Q: What does ML-HSE06 give for Cs3Ca2NpTe6 (space group No. 12)?
A: The predicted bandgap energy is 0.7 eV.

Q: What does ML-r2SCAN+rVV10 give for Rb3LiMgCl6(01-12) surface (space group No. 167)?
A: The ionization potential is 6.1 eV.